Estimates, from a fitted model

Columns: ML-estimated formation enthalpy [eV per atom]; ML-estimated coefficient of thermal conductivity [W/mK]; ML-estimated melting point T_m [K]
Sn3V is -0.07 4.47 1000
MoRb2Cl6 is -1.69 1.02 810
C2/m HN3 is 0.42 3.32 310
Y2Cd2S4Fe2O15 is -2.00 1.99 1100
Ru5IO10 is -1.06 4.92 1500
P6_3 NI3 is 0.34 1.05 310
Fd-3m Cu0.92Ni2.07O3.94S0.06 is -1.05 6.3 1500
Br2O4 is 0.04 3.15 350
K3FeF6 is -2.91 2.13 1100
CeBrTe is -1.95 1.09 1500
Sb3Si is 0.01 12.9 780
ZnCo is -0.11 43.7 1300
I4/mmm Ba2Ca0.36Zn0.54Cu2.14O8Tl1.96 is -1.62 1.73 1400
Cs4H2SO6 is -1.79 0.61 770
Cu3Mn4O11 is -1.54 4.44 1500
Li0.99Ga0.05Ni1.87N0.09 is -0.13 34.9 1200
PIr is -0.60 17.7 1700
MoNa3IO3 is -1.87 1.99 1100
Ag5Lu is -0.18 64 1200
ZrAgNO is -1.73 3.97 1800
V2Zn11 is -0.06 29.0 1000
HfH2N is -0.89 7.5 1400
Cr3As is -0.25 6.4 1600
TiN0.9603B0.0097O0.23 is -1.95 15.7 2500
Zn2YNa3F10 is -3.23 1.51 1000
SSiO4 is -2.08 5.4 680
Zn6BP5 is -0.34 3.93 1400
Mn2Sr3O5 is -2.68 3.12 2000
Co7Ag2Mo6Au6 is 0.09 21.2 1400
P2_1/c InF2 is -2.43 2.56 780
Zn2Li4Cs3I11 is -1.37 0.415 680
Pr0.5Y0.5WCu2.968 is -0.03 13.3 1300